crystal; symmetry; system; theory; remark; result
InPt3La2Si4; R-3m; -; ML-r2SCAN; -; reflectance at a wavelength of 633 nm 45.9 %
SnCrPd2; I4/mmm; -; ML-r2SCAN; -; elastic tensor component C66 70.8 GPa
Pd2Ca3As4; C2/m; -; ML-r2SCAN; -; imaginary part of the dielectric function at 633 nm 12.6
RaNd2CoS5; I4/mcm; -; ML-r2SCAN; -; electron effective mass in the ab plane 1.86 m₀
Ga7Te10P8Se10; C2; -; ML-r2SCAN; -; vibrational free energy F_vib at T = 600 K -181 meV/atom
ScSrIO6; P312; -; ML-r2SCAN; -; estimated lowest direct energy gap with spin–orbit effects 3.31 eV
MoScN3; P21/m; -; ML-r2SCAN; -; zero-point energy 78 meV/atom
Ag2CoBS4; P4/mcc; P(S), optimal growth conditions for forming the defect; ML-r²SCAN+rVV10 with HSE06 band edges; further charges may be stable; defect formation energy at the valence band maximum (q = 0) 1.66 eV
ZnO2H; Pnma; -; ML-r²SCAN+U; -; bulk modulus (K) 95 GPa
PdAg3Sc5Hf; Fmmm; -; ML-r2SCAN; -; DOS at E_F with SOC 0.79 per eV per atom
ZnCo4Ta3; R-3m; -; ML-r2SCAN; -; root-mean-square Fermi velocity 2.75 ×10⁵ m/s
Li4V2O7; P212121; -; ML-r2SCAN; -; maximum local magnetic moment 0.76 μB